ML estimates for possibly hypothetical materials (not first-principles results).

Ag5F18Ga2Ni2 in P-1; ML-r2SCAN+U; effective mass of electrons 8.3 m_0
TaVO5(100)/KGa3(112); ML-r2SCAN+rVV10 (remark: this method failed a lab check); work of interfacial separation 0.91 J/m2
Ag(100)/La2SiO5(10-1); ML-r2SCAN+rVV10 (remark: this method failed a lab check); work of interfacial separation 0.72 J/m2
Na8TiSi6O18 in R-3m; ML-DFT-r2SCAN; effective mass of electrons 11.7 m_0